Calculated results with some random noise added

| compound | system | method | remark | binding energy (positive if they attract) (N_C(+1) + v_Si(-1) → N_C–v_Si(0)) [eV] |
|---|---|---|---|---|
| zinc-blende SiC | vacant silicon site paired with a nitrogen-on-carbon substitution (VSi–NC) | approximate HSE06 | v_Si can rearrange into a lower defect | 1.62 |